Machine-learning estimates, not calculations

[ML-estimated r2SCAN+rVV10] cubic YAg (100)/orthorhombic Ag3Sn (001) interface: ideal work of separation = 2.49 J m-2
[ML-estimated r2SCAN+rVV10] cubic Pd3Sn (110)/cubic Cu3TaS4 (110) interface (remark: this method failed a lab check: work of separation): ideal work of separation = 1.46 J m-2
[ML-estimated r2SCAN+rVV10] cubic RuAl (100)/monoclinic SrBiO3 (10-1) interface (remark: this method failed a lab check: work of separation): ideal work of separation = 3.23 J m-2
[ML-estimated r2SCAN+rVV10] Fd-3m ZnGa2O4(111) on Cmcm InVO4(010): ideal work of separation = 1.18 J m-2
[ML-estimated r2SCAN+rVV10] Pm-3m HoTl(100) on I41/a CaMoO4(001) (remark: this method failed a lab check: work of separation): ideal work of separation = 2.86 J m-2
[ML-estimated r2SCAN+rVV10] Immm Ti3B4(001) on Cmce Ga(111): ideal work of separation = 3.05 J m-2
[ML-estimated r2SCAN+rVV10] P63/mmc Ti(0001) on Cmcm CaAg(010): ideal work of separation = 1.99 J m-2
[ML-estimated r2SCAN+rVV10] cubic YbPd (110)/hexagonal WSe2 (0001) interface (remark: this method failed a lab check: work of separation): ideal work of separation = 1.01 J m-2
[ML-estimated r2SCAN+rVV10] tetragonal WSi2 (001)/rhombohedral Ti8C5 (0001) interface: ideal work of separation = 4.83 J m-2
[ML-estimated r2SCAN+rVV10] cubic LaPt2 (110)/cubic TaC (100) interface: ideal work of separation = 2.46 J m-2
[ML-estimated r2SCAN+rVV10] cubic Po (100)/cubic ZrN (100) interface: ideal work of separation = 1.77 J m-2
[ML-estimated r2SCAN+rVV10] tetragonal NbGa3 (112)/cubic CsCl (100) interface (remark: this method failed a lab check: work of separation): ideal work of separation = 0.54 J m-2